Estimated by a model fitted to DFT

Crystal, Theory, Remark, Result
ZnSe(110) covered by NbPd3(101), ML-predicted r²SCAN+rVV10, this method failed a lab check: work of separation, work per unit area to separate the interface into two free surfaces 1.88 J/m^2
CdP2(110) covered by SrMoO4(001), ML-predicted r²SCAN+rVV10, -, work per unit area to separate the interface into two free surfaces 0.61 J/m^2
CaCd2Sb2(0001) covered by FeAl3Si2(110), ML-predicted r²SCAN+rVV10, this method failed a lab check: work of separation, work per unit area to separate the interface into two free surfaces 1.27 J/m^2
Nb(110) on N-ended Ta2N(0001) (ε-Fe2N structure), ML-predicted r²SCAN+rVV10, "this method has passed no lab check, and failed one on pairs that react", reversible work per unit area to separate the interface into two free surfaces 4.76 J/m^2
Ba2PbO4(001) covered by LaCu2(10-11), ML-predicted r²SCAN+rVV10, this method failed a lab check: work of separation, work per unit area to separate the interface into two free surfaces 2.13 J/m^2
Hf(0001) covered by NbPd3(101), ML-predicted r²SCAN+rVV10, -, work per unit area to separate the interface into two free surfaces 4.38 J/m^2
Sr2ZnN2(110) covered by Nb2O5(111), ML-predicted r²SCAN+rVV10, -, work per unit area to separate the interface into two free surfaces 1.76 J/m^2
P4/mbm KAlF4(001) on Fm-3m NaF(100), ML-predicted r²SCAN+rVV10, -, work per unit area to separate the interface into two free surfaces 0.21 J/m^2